{"formula": "amorphous Si77H23 at 2.319 g/cm³", "xc": "ML-r2SCAN", "remark": "a learned potential made the glass", "static dielectric constant": 15.1}
{"formula": "non-crystalline Te-P-As-Sb (14 at.% P, 13 at.% As and 9 at.% Sb, balance Te)", "xc": "ML-r2SCAN", "remark": "a learned potential made the glass", "static dielectric constant": 33.2}
{"formula": "non-crystalline aluminum hafnium tellurium oxide (Al0.5Hf0.36Te0.14O1.75)", "xc": "ML-r2SCAN", "remark": "a learned potential made the glass", "static dielectric constant": 13.5}
{"formula": "amorphous Sr38Zr37Fe25 oxide", "xc": "ML-r2SCAN", "remark": "a learned potential made the glass", "static dielectric constant": 16.2}
{"formula": "non-crystalline zirconium phosphorus oxide (Zr0.63P0.37O2.185)", "xc": "ML-r2SCAN", "remark": "a learned potential made the glass", "static dielectric constant": 13.5}
{"formula": "non-crystalline Al30.6Ca19.5O19N30.9", "xc": "ML-r2SCAN", "remark": "a learned potential made the glass", "static dielectric constant": 12.1}
{"formula": "amorphous Sn80In13Zr7 oxide", "xc": "ML-r2SCAN", "remark": "a learned potential made the glass", "static dielectric constant": 15.2}
{"formula": "non-crystalline zinc tin tantalum phosphorus oxide (Zn0.34Sn0.34Ta0.23P0.09O1.82)", "xc": "ML-r2SCAN", "remark": "a learned potential made the glass", "static dielectric constant": 14.4}
{"formula": "non-crystalline zinc silicon gallium tin oxide (Zn0.63Si0.19Ga0.12Sn0.06O1.31)", "xc": "ML-r2SCAN", "remark": "a learned potential made the glass", "static dielectric constant": 10.7}
{"formula": "amorphous Hf68Ba32 oxide", "xc": "ML-r2SCAN", "remark": "a learned potential made the glass", "static dielectric constant": 16.3}
{"formula": "non-crystalline tantalum calcium titanium silicon oxide (Ta0.56Ca0.33Ti0.08Si0.03O1.95)", "xc": "ML-r2SCAN", "remark": "a learned potential made the glass", "static dielectric constant": 16.5}
{"formula": "non-crystalline silicon phosphorus aluminum oxide (Si0.46P0.31Al0.23O2.04)", "xc": "ML-r2SCAN", "remark": "a learned potential made the glass", "static dielectric constant": 4.27}
{"formula": "amorphous Sn58Ga31Mg11 oxide", "xc": "ML-r2SCAN", "remark": "a learned potential made the glass", "static dielectric constant": 13.5}
{"formula": "non-crystalline silicon boron zirconium oxide (Si0.72B0.15Zr0.13O1.925)", "xc": "ML-r2SCAN", "remark": "a learned potential made the glass", "static dielectric constant": 4.79}
{"formula": "non-crystalline aluminum zirconium tantalum oxide (Al0.73Zr0.19Ta0.08O1.675)", "xc": "ML-r2SCAN", "remark": "a learned potential made the glass", "static dielectric constant": 12.2}
{"formula": "non-crystalline P22.3Mg19O26.4N32.3", "xc": "ML-r2SCAN", "remark": "a learned potential made the glass", "static dielectric constant": 8.8}